Estimated by a model fitted to DFT

the ThN(100) (Fm-3m)/MnS(100) (Fm-3m) interface was studied in ML-estimated r2SCAN+rVV10 (remark: this method failed a lab check: work of separation), where its interfacial work of separation equals 1.92 J/m^2.

P63/mmc La(0001) on I41/amd CaCrO4(100) was studied in ML-estimated r2SCAN+rVV10 (remark: this method failed a lab check: work of separation), where its interfacial work of separation equals 2.57 J/m^2.